Rough figures, taken from calculations and perturbed at random.

If you need the segregation energy E_seg from the bulk for Sn_Si in the film at the a-Ti0.50Si0.50/Si interface (sample 4, site 2, neighbors: 5 Ti, 2 Si), approximate HSE06 with spin–orbit coupling gives about -0.67 eV.
Within the approximate HSE06 with spin–orbit coupling approximation, the segregation energy E_seg from the bulk for In_Si at the a-Ti0.33Si0.67/Si contact (plane 2, site 4, 4 Si neighbours, sample 3) takes the value about -1.31 eV.
Entry for C for Ge in the film (site 3, with 4 Ti and 3 Si as neighbours) at a contact of amorphous Ti0.50(Si,Ge)0.50 on Si0.5Ge0.5, wide sample 3: approximate HSE06 with spin–orbit coupling segregation energy E_seg from the bulk = -0.46 eV.
As for In_Si at the a-Ti0.50Si0.50/Si contact (plane 4, site 4, 4 Si neighbours, sample 9), the segregation energy E_seg from the bulk with approximate HSE06 with spin–orbit coupling comes out at -0.9 eV.
With the approximate HSE06 with spin–orbit coupling functional, the segregation energy E_seg from the bulk for C in a void of the film (site 3, with 1 Ti and 2 Ge as neighbours) at a contact of amorphous Ti0.50(Si,Ge)0.50 on Si0.5Ge0.5, sample 4 works out to -1.04 eV.
The approximate HSE06 (VASP, unrelaxed) prediction for the segregation energy E_seg from the bulk of B_Si at the a-Ti0.50Si0.50/Si contact (plane 5, site 2, 4 Si neighbours, sample 5) is -0.55 eV.
In this work, the segregation energy E_seg from the bulk for Se for Si in plane 4 (site 8, with 4 Si as neighbours) at a contact of amorphous Ti0.50Si0.50 on Si, wide sample 7 at the approximate HSE06 with spin–orbit coupling level is -0.8 eV.
For Se_Si at the a-Ti0.50(Si,Ge)0.50/Si0.5Ge0.5 contact (sample 2, plane 5, site 1, neighbours: 2 Ge, 2 Si), we find the approximate r2SCAN (VASP, relaxed) segregation energy E_seg from the bulk to be -0.3 eV.
Approximate r2SCAN (VASP, relaxed) segregation energy E_seg from the bulk for S_Si at the a-Ti0.33Si0.67/Si contact (plane 1, site 1, 4 Si neighbours, sample 3): -1.02 eV.
